Surrogate-model predictions

{"formula": "NdGa₂(101̄2)/Ti₂C(110) interface", "xc": "surrogate r2SCAN+rVV10", "work of separation [J/m²]": 3.55}
{"formula": "Pt(100)/YZn(100) interface", "xc": "surrogate r2SCAN+rVV10", "work of separation [J/m²]": 5.24}
{"formula": "NbAs₂(201̄)/Nb₃B₂(111) interface", "xc": "surrogate r2SCAN+rVV10", "work of separation [J/m²]": 3.86}
{"formula": "Pm-3m NiAl(110) on P63/mmc CaIn2P2(0001)", "xc": "surrogate r2SCAN+rVV10", "remark": "this method failed a lab check: work of separation", "work of separation [J/m²]": 2.05}
{"formula": "ZrTe₂(0001)/YIr₂(111) interface", "xc": "surrogate r2SCAN+rVV10", "work of separation [J/m²]": 1.81}
{"formula": "LaRh(010)/YB₂(101̄0) interface", "xc": "surrogate r2SCAN+rVV10", "work of separation [J/m²]": 3.57}
{"formula": "LaPt₂(110)/SnWO₄(010) interface", "xc": "surrogate r2SCAN+rVV10", "remark": "this method failed a lab check: work of separation", "work of separation [J/m²]": 2.13}
{"formula": "Ta₂C(101̄0)/Cu₃Al(001) interface", "xc": "surrogate r2SCAN+rVV10", "work of separation [J/m²]": 4.34}
{"formula": "AlSb(111)A/Ge₂Sb₂Te₅(0001) interface", "xc": "surrogate r2SCAN+rVV10", "work of separation [J/m²]": 0.49}
{"formula": "BaAg₅(112̄1)/YCu₅(101̄0) interface", "xc": "surrogate r2SCAN+rVV10", "work of separation [J/m²]": 1.87}
{"formula": "Ti₂C(111)/TiS₂(0001) interface", "xc": "surrogate r2SCAN+rVV10", "remark": "this method failed a lab check: work of separation", "work of separation [J/m²]": 3.94}
{"formula": "CaMg₂Bi₂(0001)/HfSe₂(0001) interface", "xc": "surrogate r2SCAN+rVV10", "work of separation [J/m²]": 0.39}
{"formula": "SrF₂(110)/KN₃(112) interface", "xc": "surrogate r2SCAN+rVV10", "work of separation [J/m²]": 0.61}
{"formula": "LaRh₂(110)/TiN(100) interface", "xc": "surrogate r2SCAN+rVV10", "work of separation [J/m²]": 2.35}
{"formula": "TaSi₂(0001)/trigonal GeO₂(101̄1) interface", "xc": "surrogate r2SCAN+rVV10", "remark": "this method failed a lab check: work of separation", "work of separation [J/m²]": 2.37}
{"formula": "Pnma ZrPtGe(101) on Pm-3m BaNbO3(100)", "xc": "surrogate r2SCAN+rVV10", "work of separation [J/m²]": 1.96}
{"formula": "Dy(0001)/Mo₅Si₃(101) interface", "xc": "surrogate r2SCAN+rVV10", "work of separation [J/m²]": 3.55}
{"formula": "Fd-3m LaRh2(111) on R-3m Bi(0001)", "xc": "surrogate r2SCAN+rVV10", "work of separation [J/m²]": 2.06}
{"formula": "PaAs₂(001)/Os(0001) interface", "xc": "surrogate r2SCAN+rVV10", "work of separation [J/m²]": 3.07}
{"formula": "I-42m NiSi3P4(100) on Fm-3m RbCl(100)", "xc": "surrogate r2SCAN+rVV10", "work of separation [J/m²]": 0.21}
{"formula": "Gd₂BiO₂(103)/NbB(010) interface", "xc": "surrogate r2SCAN+rVV10", "work of separation [J/m²]": 2.62}
{"formula": "HfRu(110)/SiGe(110) interface", "xc": "surrogate r2SCAN+rVV10", "remark": "this method failed a lab check: work of separation", "work of separation [J/m²]": 3.6}
{"formula": "Ni₂In₃(0001)/cubic GaN(100) interface", "xc": "surrogate r2SCAN+rVV10", "remark": "this method failed a lab check: work of separation", "work of separation [J/m²]": 2.89}
{"formula": "Pt(111)/CrB-type VB(101) interface", "xc": "surrogate r2SCAN+rVV10", "remark": "this method has passed no lab check, and failed one on pairs that react", "work of separation [J/m²]": 4.55}